Calculated results with some random noise added

Copper interstitial migration in 3C-silicon carbide (F-43m) (charge state +1) was studied in approximate r2SCAN meta-GGA, where its migration barrier for 3D diffusion equals 1.93 eV.
Within approximate HSE06 hybrid DFT, Si on Al's site next to Ti on Al's site in wurtzite AlN (P63mc) is found to have an E_b (positive = bound) for Si_Al[+1] + Ti_Al[-1] + e⁻ ⇌ (Si_Al–Ti_Al)[-1] of 0.52 eV.
Within approximate HSE06 hybrid DFT, a pair made of an aluminum substitutional on zirconium and a tantalum substitutional on hafnium in ordered Hf0.5Zr0.5O2 (Pc) (ordered alloy structure) (remark: the host may rearrange around Al_Zr–Ta_Hf(+2); the host may rearrange around Al_Zr(+1)) is found to have an E_b (positive = bound) for Al_Zr[+1] + Ta_Hf[+1] ⇌ (Al_Zr–Ta_Hf)[+2] of 0.05 eV.
Be on Ga's site next to a vacancy of Ga in beta-Ga2O3 (C2/m) was studied in approximate HSE06 hybrid DFT (remark: Be_Ga–v_Ga(+1) can rearrange into a lower defect; a lower state of Be_Ga–v_Ga(+1) may be missing; Be_Ga–v_Ga can rearrange into a lower defect; v_Ga(+1) can rearrange into a lower defect; the host may rearrange around v_Ga(+1); v_Ga can rearrange into a lower defect), where its E_b (positive = bound) for Be_Ga[0] + V_Ga[+1] ⇌ (Be_Ga–V_Ga)[+1] equals 0.5 eV.
A pair made of a carbon substitutional on oxygen and a tungsten substitutional on indium in cubic indium(III) oxide was studied in approximate HSE06 hybrid DFT (remark: C_O–W_In(+5) has rearranged away from the named sites; the host may rearrange around C_O–W_In(+5); C_O–W_In(+5) may not be converged; a level of C_O–W_In may be missing), where its trap level E_t − E_v (+5/+3) equals 1.2 eV.
A pair made of an antimony substitutional on silicon and the hydrogen interstitial in zinc-blende Si0.5Ge0.5 (ordered alloy structure) was studied in approximate HSE06 hybrid DFT (remark: Sb_Si–H_i can rearrange into a lower defect), where its E_b (positive = bound) for Sb_Si[+1] + H_i[+1] ⇌ (Sb_Si–H_i)[+2] equals -0.5 eV.
Hafnium interstitial migration in silicon (charge state 0, unpaired electrons: 2) was studied in approximate HSE06 hybrid DFT (remark: If the spin changes on the way, to 0 unpaired electrons, the barrier in HSE06 could be as low as 2.17 eV), where its migration barrier for 3D diffusion equals 2.18 eV.
Within approximate HSE06 hybrid DFT, a lanthanum substitutional on zirconium in monoclinic zirconium dioxide (remark: the host may rearrange around La_Zr(+1)) is found to have a trap level E_t − E_v (+1/0) of 0.28 eV.
Phosphorus interstitial migration in zinc(II) oxide (charge state +3) was studied in approximate r2SCAN meta-GGA (remark: In r2SCAN a form with the displaced host atom further from the guest, or the host further rearranged, lies up to 0.3 eV below the lowest compact form; At the lowest form or the saddle a carrier is only weakly bound, and spreads over much of the supercell), where its E_mig within the (0 0 1) plane equals 0.85 eV.
Within approximate HSE06 hybrid DFT, a pair made of a carbon substitutional on silicon and the silicon vacancy in β-silicon nitride (P63/m) (remark: some electrons of C_Si–v_Si(-6) may be the host's own; C_Si–v_Si(-6) may not be converged; C_Si–v_Si can rearrange into a lower defect; C_Si(-4) can rearrange into a lower defect; some electrons of C_Si(-4) may be the host's own; C_Si(-4) may not be converged; v_Si(-4) may not be converged; v_Si can rearrange into a lower defect) is found to have an E_b (positive = bound) for Fermi energy at the conduction band edge of -1.85 eV.
Within approximate HSE06 hybrid DFT, W migration by the vacancy mechanism in HfO2 (P21/c) (monoclinic, on Hf's site, paired with a vacancy of Hf, charge -2) (remark: The r2SCAN search in the smaller supercell gave a path whose top lies 0.2 eV above this path's highest saddle in that same cell) is found to have a ΔE_m ([0 0 1] direction) of 3.12 eV.
A pair made of an aluminum substitutional on gallium and the gallium vacancy in IGZO (P2/m) (ordered alloy structure) was studied in approximate HSE06 hybrid DFT (remark: the host may rearrange around Al_Ga–v_Ga(0); Al_Ga–v_Ga can rearrange into a lower defect; the host may rearrange around v_Ga(0); v_Ga can rearrange into a lower defect), where its E_b (positive = bound) for Al_Ga[0] + V_Ga[0] ⇌ (Al_Ga–V_Ga)[0] equals 0.3 eV.
A pair made of a zinc substitutional on indium and a zinc substitutional on indium in indium(III) phosphide was studied in approximate HSE06 hybrid DFT (remark: the host may rearrange around Zn_In–Zn_In(0)), where its trap level E_t − E_v (0/-2) equals 0.4 eV.
Within approximate HSE06 hybrid DFT, F on O's site next to Mg on Al's site in θ-Al2O3 (C2/m) is found to have an E_b (positive = bound) for F_O[-1] + Mg_Al[-1] ⇌ (F_O–Mg_Al)[-2] of 0.26 eV.
Within approximate HSE06 hybrid DFT, a pair made of an aluminum substitutional on gallium and the gallium vacancy in gallium(III) nitride is found to have an E_b (positive = bound) for Al_Ga[0] + V_Ga[+1] ⇌ (Al_Ga–V_Ga)[+1] of 0.41 eV.
A pair made of a substitutional arsenic dopant and a substitutional arsenic dopant in germanium was studied in approximate HSE06 hybrid DFT, where its E_b (positive = bound) for Fermi energy at the valence band edge equals -0.32 eV.
Within approximate r2SCAN meta-GGA, silicon interstitial migration in zinc-blende boron nitride (F-43m) (charge state 0) (remark: At the highest saddle the closed shell isn't the lowest electronic state) is found to have a migration barrier for 3D diffusion of 5.99 eV.
Within approximate HSE06 hybrid DFT, a pair made of a silicon substitutional on gallium and the hydrogen interstitial in gallium(III) phosphide is found to have an E_b (positive = bound) for Fermi energy at mid-gap of 0.93 eV.
A pair made of a boron substitutional on silicon and the copper interstitial in alpha-quartz silicon dioxide was studied in approximate HSE06 hybrid DFT, where its E_b (positive = bound) for B_Si[0] + Cu_i[+1] ⇌ (B_Si–Cu_i)[+1] equals 2.45 eV.
Ga on As's site next to Te on As's site in zinc-blende GaAs (F-43m) was studied in approximate HSE06 hybrid DFT, where its E_b (positive = bound) for Ga_As[-1] + Te_As[+1] ⇌ (Ga_As–Te_As)[0] equals 0.39 eV.
Within approximate HSE06 hybrid DFT, a pair made of a nitrogen substitutional on oxygen and the hydrogen interstitial in hexagonal germania is found to have an E_b (positive = bound) for N_O[0] + H_i[+1] ⇌ (N_O–H_i)[+1] of 1.09 eV.
Within approximate HSE06 hybrid DFT, a pair made of a substitutional phosphorus dopant and a substitutional phosphorus dopant in diamond (carbon) (remark: P_C–P_C(0) has rearranged away from the named sites; the host may rearrange around P_C–P_C(0)) is found to have an E_b (positive = bound) for P_C[0] + P_C[0] ⇌ (P_C–P_C)[0] of 1.08 eV.
Vacancy-assisted diffusion of substitutional yttrium on scandium sites in bixbyite scandia (Ia-3) (charge state -3) was studied in approximate r2SCAN meta-GGA, where its ΔE_m ([1 1 -1] direction) equals 2.57 eV.